# Estimates from a network trained on simulations for possibly hypothetical materials (not calculations)

amorphous tellurium phosphorus oxide (P/(Te+P) = 0.13) by ML-r²SCAN+rVV10 (remark: a learned potential made the glass) => average number of nearest neighbors per cation 4.15